Machine-learning estimates, not calculations

{"formula": "monoclinic HfO2", "case": "Nb on Hf's site next to interstitial Li", "xc": "surrogate HSE06", "binding energy in the neutral charge state [eV]": 1.45}
{"formula": "4H-SiC", "case": "one Ge atom in place of a host C atom and the Na interstitial side by side", "xc": "ML-HSE06", "binding energy (positive if they attract) (between neutral defects) [eV]": 0.28}
{"formula": "wurtzite GaN", "case": "Ca_Ga-Y_Ga pair", "xc": "estimated HSE06", "binding energy of the pair in charge state -1 [eV]": -0.07}